Surrogate-model predictions

1. bixbyite In2O3, Na on In's site next to P on O's site: ML-estimated HSE06 binding energy of the neutral pair 4.67 eV
2. α-quartz SiO2, C on Si's site next to interstitial Li: surrogate HSE06 binding energy (positive if they attract) (C_Si(0) + Li_i(0) → C_Si–Li_i(0)) 1.89 eV
3. Si-I, Mg_Si-Co_i complex: ML-estimated HSE06 complex binding energy, Mg_Si(0) + Co_i(+1) → Mg_Si–Co_i(+1) 0.96 eV
4. polar orthorhombic HfO2, V_Hf vacancy next to a V_Hf vacancy: estimated HSE06 stabilization energy of the pair in v_Hf(-1) + v_Hf(-1) → v_Hf–v_Hf(-2) 1.39 eV
5. rhombohedral LaAlO3 in R-3c, Al_La-Ca_La pair: ML-predicted HSE06 binding energy (positive if they attract) (Al_La(0) + Ca_La(-1) → Al_La–Ca_La(-1)) 0.08 eV
6. rutile SnO2 in P42/mnm, complex of the Zr-on-Sn substitution and the Na_Sn substitutional defect at nearest-neighbour separation: ML-HSE06 binding energy (positive if they attract) (Fermi level at the conduction band's bottom) 0.32 eV
7. β-Ga2O3, Cl on O's site next to interstitial N: ML-estimated HSE06 charge-conserving binding energy for Cl_O(+1) + N_i(+1) → Cl_O–N_i(+2) -0.82 eV
8. BN in F-43m, nearest-neighbor pair of interstitial Fe and substitutional Sn on the B sublattice: ML-predicted HSE06 pair binding energy (Sn_B(0) + Fe_i(0) → Sn_B–Fe_i(0)) 1.58 eV